Within ML-r²SCAN, CaSbAsO₆ [P312] is found to have a V/N of 12.3 A^3/atom.